Estimates for ideal, clean interfaces

[ML-r²SCAN+rVV10] HoHg (100) [Pm-3m]/BaTe2 (100) [I4/mcm] (remark: this method failed a lab check: work of separation): work of separation = 2.2 J m-2
[ML-r²SCAN+rVV10] P63/mmc V2GaC(0001) on Pnma Cr3C(010): work of separation = 6.05 J m-2
[ML-r²SCAN+rVV10] ScSe (100) [Fm-3m]/Ni3Ge (100) [Pm-3m]: work of separation = 2.92 J m-2
[ML-r²SCAN+rVV10] TiAl3 (101) [I4/mmm]/Pt3Si (11-1) [C2/m]: work of separation = 4.05 J m-2